# Output of a DFT surrogate for known or invented materials (not calculations)

Calculations on Tl(0001) on a NiSi2(110) (fluorite type) substrate with ML-r2SCAN+rVV10 (remark: this method failed a lab check) yield a work of separation of 1.20 J/m². Calculations on Ru2NiSr3O9 (space group P63/mmc) (temp. 300 K) with ML-r²SCAN yield an isotopically pure lattice thermal conductivity of 2.24 W/(m K). With ML-r2SCAN+rVV10 with HSE06 band edges, we obtain for the rhombohedral KDyS2(10-11)/trigonal SiO2(10-10) heterojunction (remark: 4f levels left out) a valence offset (film less substrate) of 3.25 eV. Calculations on HgZnTe (Hg content 68.75%)/CdSTe (Te content 75%) (substrate: CdTe(001)) with ML-HSE06 with spin–orbit coupling (remark: this method failed a lab check) yield an electron barrier from the first layer into the second of 0.47 eV. With ML-r2SCAN+rVV10, we obtain for fcc Cu(100) grown on tetragonal Nd2O2Te(102) (remark: this method failed a lab check) a work of separation of 1.15 J/m². With ML-r²SCAN, we obtain for YPt3 on AlN(0001) an interface energy of 1.60 J/m². Calculations on Ni2FeIn (space group Fm-3m) with ML-r²SCAN yield a plasma frequency of 6.40 eV. Calculations on an Ir16CoSi15(110) slab (space group Cm) with ML-r²SCAN yield a surface energy of 1.91 J/m2. Calculations on Hf2O (space group P63/mmc) with ML-PBEsol with spin–orbit coupling yield a resistivity at 300 K of 38.5 μΩ cm. With ML-r2SCAN+rVV10, we obtain for P63/mmc Ti2GaN(10-10) on F-43m BeTe(110) (remark: this method failed a lab check) a work of separation of 0.51 J/m². Calculations on a GaCuRh2(111) slab (space group Fm-3m) with ML-r2SCAN+rVV10 yield a surface energy of 2.59 J/m2. Calculations on Li6AsS5I (space group Cc) with ML-DD-r2SCANH with spin-orbit coupling yield a predicted band gap of 3.67 eV.